Q: What does ML-r²SCAN+rVV10 give for Sc5Te8 in Cm, no. 8?
A: The Poisson ratio is 0.28.

Task: estimate the ML-DFT-r2SCAN result for La3Cr3Ga4Ni6Pd8 in Pmn2_1, no. 31.
Answer: resistivity times mean free path along worst axis 61 ×10⁻¹⁶ Ω m²